Estimates, from a fitted model

For each compound: ML-estimated formation enthalpy [eV/atom]; ML-estimated volume per atom [Å^3]; ML-estimated bulk modulus [GPa]; ML-estimated maximum zone-centre phonon frequency [cm⁻¹]; ML-estimated indentation hardness [GPa]
orthorhombic H₄Ti (Pnma, No. 62) = -0.17 6.62 64 1762 4.71
strontium lithium tantalum oxide Sr₂Li₃TaO₆ = -2.89 12.05 95 756 5.9
CuPb₂ intermetallic = 0.07 23.1 55 139 1.52
Pd3Se4 = -0.31 20.2 61 235 2.13
lead copper sulfide PbCuS = -0.31 21.0 46.0 299 1.58
Sn₂Os intermetallic = -0.01 20.1 138 200 3.79
AgSeCN = 0.33 21.2 16.5 2211 1.20
cesium nitride Cs₄N₄ = -0.19 30.8 13.6 1301 0.98
cesium iridium oxide Cs₂Ir₆O₁₃ = -1.01 13.99 147 751 8.8
LuCu₃ intermetallic = -0.23 15.44 103 214 3.49
SbBrO = -1.13 22.5 25.0 554 1.28
LiH₂Br₀.₂Cl₀.₈O = -1.46 11.90 26.6 2368 0.65
hexagonal copper carbide CuC₁₂ (P6/mmm, No. 191) = 0.22 8.82 148 1643 27.5
GdSCl = -2.48 23.7 61 315 2.11
Mg0.56Fe0.44O (Fm-3m) = -2.39 9.70 160 496 7.0
erbium hydride ErH₃ = -0.62 9.24 90 1523 6.9